Output of a DFT surrogate for known or invented materials (not simulated directly):

ML-r2SCAN gives BiScCF2 [Cc, monoclinic] (remark: without LO-TO splitting) a highest phonon wavenumber at q = 0 (without LO–TO splitting) of 831 cm⁻¹.
ML-r2SCAN+rVV10 predicts that FeTiAsSe2 [P2/m, monoclinic] (remark: without LO-TO splitting) has a highest phonon wavenumber at q = 0 (without LO–TO splitting) of 310 cm⁻¹.
ML-r2SCAN+rVV10 gives K2CuTaS4 [Fddd] (remark: without LO-TO splitting) a highest phonon wavenumber at q = 0 (without LO–TO splitting) of 441 cm⁻¹.
ML-r2SCAN predicts that La2Ir [R-3m, rhombohedral] (remark: without LO-TO splitting) has a highest phonon wavenumber at q = 0 (without LO–TO splitting) of 123 cm⁻¹.
ML-r2SCAN gives SrZn7S8 [F-43m, cubic] (remark: without LO-TO splitting) a highest phonon wavenumber at q = 0 (without LO–TO splitting) of 343 cm⁻¹.
ML-r2SCAN+U gives strontium hexahydroxocuprate(II) (Sr2Cu(OH)6) [P21/c, monoclinic] (remark: without LO-TO splitting) a highest phonon wavenumber at q = 0 (without LO–TO splitting) of 3775 cm⁻¹.
ML-HSE06 gives DyHfTaO6 [Pna21, orthorhombic] (remark: without LO-TO splitting) a highest phonon wavenumber at q = 0 (without LO–TO splitting) of 853 cm⁻¹.
ML-r2SCAN gives Ti4C2PSe [P-6m2, hexagonal] (remark: without LO-TO splitting) a highest phonon wavenumber at q = 0 (without LO–TO splitting) of 602 cm⁻¹.
ML-r2SCAN gives CaSiP2 [P41212] (remark: without LO-TO splitting) a highest phonon wavenumber at q = 0 (without LO–TO splitting) of 519 cm⁻¹.
ML-r2SCAN+rVV10 predicts that Y3Zn3Ge2 [Cmcm, orthorhombic] (remark: without LO-TO splitting) has a highest phonon wavenumber at q = 0 (without LO–TO splitting) of 248 cm⁻¹.
ML-r2SCAN gives SrZr9NO3 [P-1, triclinic] (remark: without LO-TO splitting) a highest phonon wavenumber at q = 0 (without LO–TO splitting) of 528 cm⁻¹.
ML-r2SCAN gives Mn2NiCuSb2 [R3m, rhombohedral] (remark: without LO-TO splitting) a highest phonon wavenumber at q = 0 (without LO–TO splitting) of 230 cm⁻¹.
ML-r2SCAN+rVV10 predicts that Cu2Bi3I5O3 [P1] (remark: without LO-TO splitting) has a highest phonon wavenumber at q = 0 (without LO–TO splitting) of 577 cm⁻¹.
ML-r2SCAN+rVV10 predicts that BaSr2CaTe4 [P2/m, monoclinic] (remark: without LO-TO splitting) has a highest phonon wavenumber at q = 0 (without LO–TO splitting) of 168 cm⁻¹.
ML-r2SCAN gives Na2CdCl4 [Pbam, orthorhombic] (remark: without LO-TO splitting) a highest phonon wavenumber at q = 0 (without LO–TO splitting) of 255 cm⁻¹.
ML-r2SCAN gives ZnMg2N2 [R-3m, rhombohedral] (remark: without LO-TO splitting) a highest phonon wavenumber at q = 0 (without LO–TO splitting) of 738 cm⁻¹.
ML-r2SCAN+rVV10 predicts that SrGaS3 [Cmmm, orthorhombic] (remark: without LO-TO splitting) has a highest phonon wavenumber at q = 0 (without LO–TO splitting) of 453 cm⁻¹.
ML-r2SCAN gives BiPdPaO6 [P-31c, trigonal] (remark: without LO-TO splitting) a highest phonon wavenumber at q = 0 (without LO–TO splitting) of 661 cm⁻¹.
ML-r2SCAN+rVV10 predicts that NaFeSe2 [Fddd] (remark: without LO-TO splitting) has a highest phonon wavenumber at q = 0 (without LO–TO splitting) of 300 cm⁻¹.
ML-r2SCAN+rVV10 gives Rb3SbSe3 [P213, cubic] (remark: without LO-TO splitting) a highest phonon wavenumber at q = 0 (without LO–TO splitting) of 218 cm⁻¹.
ML-r2SCAN gives CaPt(BO3)2 [R-3, rhombohedral] (remark: without LO-TO splitting) a highest phonon wavenumber at q = 0 (without LO–TO splitting) of 1281 cm⁻¹.
ML-r2SCAN+U predicts that Sr2CoO2Cl2 [C2/m] (remark: without LO-TO splitting) has a highest phonon wavenumber at q = 0 (without LO–TO splitting) of 592 cm⁻¹.
ML-r2SCAN+rVV10 predicts that Fr2MgTe2 [Cmc21] (remark: without LO-TO splitting) has a highest phonon wavenumber at q = 0 (without LO–TO splitting) of 246 cm⁻¹.
ML-r2SCAN+U gives Sr2NbMoO6 [C2/m, monoclinic] (remark: without LO-TO splitting) a highest phonon wavenumber at q = 0 (without LO–TO splitting) of 795 cm⁻¹.
ML-PBEsol+U predicts that SrMnF4 [I41/a, tetragonal] (remark: without LO-TO splitting) has a highest phonon wavenumber at q = 0 (without LO–TO splitting) of 410 cm⁻¹.
ML-r2SCAN gives SrAg2SiS4 [I222, orthorhombic] (remark: without LO-TO splitting) a highest phonon wavenumber at q = 0 (without LO–TO splitting) of 511 cm⁻¹.
ML-r2SCAN gives ThMn2Si2 [I4/mmm, tetragonal] (remark: without LO-TO splitting) a highest phonon wavenumber at q = 0 (without LO–TO splitting) of 360 cm⁻¹.
ML-r2SCAN+U gives Ba2FeScO5 [P21/m, monoclinic] (remark: without LO-TO splitting) a highest phonon wavenumber at q = 0 (without LO–TO splitting) of 731 cm⁻¹.
ML-r2SCAN predicts that BaSr7Si4O16 [P1, triclinic] (remark: without LO-TO splitting) has a highest phonon wavenumber at q = 0 (without LO–TO splitting) of 985 cm⁻¹.
ML-r2SCAN+U+rVV10 predicts that CdI2-type cobalt dibromide (remark: without LO-TO splitting) has a highest phonon wavenumber at q = 0 (without LO–TO splitting) of 217 cm⁻¹.
ML-PBEsol+U predicts that SrTi2O4 [Cmcm, orthorhombic] (remark: without LO-TO splitting) has a highest phonon wavenumber at q = 0 (without LO–TO splitting) of 651 cm⁻¹.
ML-r2SCAN+U gives RaCaFe4O7 [Cc, monoclinic] (remark: without LO-TO splitting) a highest phonon wavenumber at q = 0 (without LO–TO splitting) of 696 cm⁻¹.